Surrogate-model predictions

Pm-3m NbO(100) on Pca21 PtGeSe(010)
functional: ML-r2SCAN+rVV10
remark: this method failed a lab check: work of separation
interfacial work of separation: 2.58 J/m2

Pm-3m TmAu(110) on I4/mcm CuAl2(110)
functional: ML-r2SCAN+rVV10
interfacial work of separation: 2.37 J/m2

Zr(0001)/Ir(100) junction
functional: ML-r2SCAN+rVV10
interfacial work of separation: 6.71 J/m2

Cu2ZnGeSe4(001)/cubic GeTe(110) junction
functional: ML-r2SCAN+rVV10
interfacial work of separation: 0.48 J/m2